Machine-learning estimates, not calculations

With estimated HSE06 hybrid DFT, we obtain for a F dopant on a Si site paired with a Cl dopant on a C site in zinc-blende SiC (remark: shallow levels aren't counted) a triple donor level (3+/2+) above E_v of 0.35 eV.